Values estimated by a neural network for known or invented materials.

* Sc2Mn5 (P4mm), (112) surface: ML-r2SCAN work function 3.6 eV
* La4SN2O (P4/mmm), (111) surface: ML-r2SCAN work function 2.3 eV
* ZnSe/Si0.4375Ge0.46875Sn0.09375 heterostructure (substrate: GaAs(001)): ML-HSE06 + SOC (remark: this method failed a lab check) band offset CBM(Si0.4375Ge0.46875Sn0.09375) − CBM(ZnSe) -0.1 eV
* Sm3CuGe4Se6S7 (P6_3): ML-r2SCANh E_f -1.1 eV atom⁻¹
* amorphous Hf0.71Ba0.17W0.12O1.95: ML-r2SCAN with HSE06's shift (remark: a learned potential made the glass; this method failed a lab check) predicted band gap energy by the Tauc method 4.5 eV
* amorphous Al46La34Mg13Si7 oxide: ML-r2SCAN (remark: a learned potential made the glass) form. energy -3.3 eV atom⁻¹
* Rb2Al(IO3)6 (R-3): ML-r2SCAN+U E_f -0.9 eV atom⁻¹
* BaSnO3/YInxLu1−xO3 (x = 0.5) heterostructure (substrate: Ba0.5Pb0.5HfO3(001)): an ML model of a dielectric-dependent hybrid + SOC (remark: this method failed a lab check) band offset CBM(YIn0.5Lu0.5O3) − CBM(BaSnO3) 3.2 eV
* KNaCe2Se4 (P2/m), temperature: 300: ML-r2SCAN+rVV10 Tr(κ_L)/3 of the isotopically pure material at room temperature (BTE, r2SCAN functional) 3.0 W m-1 K-1
* Ba2HfSnO6 (Fm-3m): ML-r2SCAN bulk modulus B 167 GPa
* Ce8OsV7O32 (P1), (011) surface: ML-r2SCAN surface formation energy 0.8 J m⁻²
* LuNbO4 (P2/c), (010) surface: an ML model of the study of adsorption in HSE06 (starting from r2SCAN's structures) OH adsorption energy (HSE06) 2.2 eV
* LiBC (P6_3/mmc), neutral point defect V_Li, Li-rich: ML-r2SCAN ΔE_f 1.9 eV
* WMoMn2P4 (P-6m2), (10-10) surface: ML-RPBE RPBE ΔE_ads(*O) -0.6 eV
* amorphous Ti67Cr33 oxide: ML-r2SCAN+rVV10 (remark: a learned potential made the glass) mass density ρ_m 4.1 g cm⁻³
* Mg2Pd6B (Fm-3m), neutral Mg vacancy, Mg-rich: ML-r2SCAN ΔE_f 3.4 eV
* amorphous As33Te67: ML-r2SCAN+D3 (remark: a learned potential made the glass) predicted energy gap excluding band tails 0.9 eV
* amorphous Ga59Si32Ti9 oxide: ML-HSE06 (remark: a learned potential made the glass) predicted band gap E_g including band-tail states 4.6 eV
* Sc3Al (Pm-3n), (321) surface: ML-r2SCAN work function 3.3 eV
* CuAu (101)/ZnTiO3 (0001) (ilmenite structure): ML-r2SCAN+rVV10 with HSE06 band edges electron barrier height 2.3 eV
* Ca5Cu2NiIr5 (C2/c), (31-1) surface: ML-r2SCAN surface formation energy 1.4 J m⁻²
* monolayer BiOBr supported on PdTe2: ML-r2SCAN+rVV10 work of separation without relaxation 0.2 J m⁻²
* monoclinic Zn2V2O7 (110) covered by trigonal Sc2C (0001): ML-r2SCAN+rVV10 with HSE06 band edges (remark: this method failed a lab check) electron barrier height 0.2 eV
* Cs3Y2InCu6Te6 (P2_1): ML-r2SCAN+U modulus of rigidity 17 GPa
* amorphous As64Mg28Sc8 oxide: an ML model of a learned potential ρ_mass 3.6 g cm⁻³
* SrLaScO4 (I4mm), point defect Mn_Sr: ML-r2SCAN with HSE06 band edges (remark: further charges may be stable) E(+/0) - E_VBM 2.1 eV
* AgAuS3 (P2_1/c), (10-2) surface: ML-RPBE RPBE ΔE_ads(*C) 4.2 eV
* CaCo4As2 (P4_2/mnm): ML-r2SCAN bulk modulus B 122 GPa
* Sc2Zn16Ga (R3m): ML-r2SCAN E_f -0.2 eV atom⁻¹
* Ru (P6_3/mmc), dilute V solute: ML-r2SCAN E_sol relative to the pure solute element -0.7 eV
* Mo3TeSe5 (P2_1): ML-G0W0 with spin-orbit coupling predicted E_gap 1.2 eV
* monolayer GaS supported on Sc (10-10): ML-r2SCAN+rVV10 with HSE06 band edges (remark: this method failed a lab check) electron barrier height 1.7 eV